Estimated by a model fitted to DFT

Formula  Case  Functional  Remark  Result
bixbyite In2O3  nearest-neighbor pair of Zr in place of one In atom and Re in place of one In atom  surrogate HSE06  shallow levels aren't counted  ε(+5/+4) − E_V 0.96 eV
ferroelectric orthorhombic HfO2  missing oxygen atom beside tellurium at an oxygen site  surrogate HSE06  shallow levels aren't counted  0/-2 level relative to the VBM 5.25 eV
quartz-type GeO2  Ag on Ge's site next to Y on Ge's site  ML-HSE06  shallow levels aren't counted  position of the -3/-4 level above the VBM 4.45 eV
wurtzite GaN  Zr at a site normally held by Ga next to an interstitial N atom  ML-HSE06  shallow levels aren't counted  +1/0 ionization level above the VBM 1.7 eV